Machine-learning estimates, not calculations

formula	functional	remark	work of separation [J/m²]
bcc Li(110) grown on hexagonal AlN(11-20)	ML-r2SCAN+rVV10	this method failed a lab check: work of separation	1.45
α-W(110) grown on NaCl-type ErAs(100)	ML-r2SCAN+rVV10	-	2.59
P6/mmm YCu5(11-21) on P42/mnm RuO2(100)	ML-r2SCAN+rVV10	-	2.8
tetragonal LaOF(100) grown on tetragonal InGaP2(100) [zincblende (110)]	ML-r2SCAN+rVV10	-	1.35
P63/mmc Mg(10-11) on Fm-3m Cu(111)	ML-r2SCAN+rVV10	-	2.32
α-Al(100) grown on cubic BaNbO3(110)	ML-r2SCAN+rVV10	-	1.43
fcc Cu(110) grown on rhombohedral Ba3W2O9(01-12)	ML-r2SCAN+rVV10	this method failed a lab check: work of separation	0.76
cubic RuAl(111) grown on monoclinic Pt6Si5(001)	ML-r2SCAN+rVV10	-	5.84